Machine-learning estimates, not calculations

Within estimated r2SCAN+rVV10, Pm-3m NbRh3(110) on Pm-3m YMg(100) is found to have a work of separation of 4.5 J/m^2.

Fm-3m Ni(100) on Fm-3m SrSe(100) was studied in estimated r2SCAN+rVV10 (remark: this method failed a lab check: work of separation), where its work of separation equals 1.3 J/m^2.

P213 RhSi(110) on Fm-3m Pt(110) was studied in estimated r2SCAN+rVV10, where its work of separation equals 4.4 J/m^2.

Within estimated r2SCAN+rVV10, the FeAl6(001) [Cmcm]/YGa2(11-20) [P6/mmm] interface is found to have a work of separation of 2.4 J/m^2.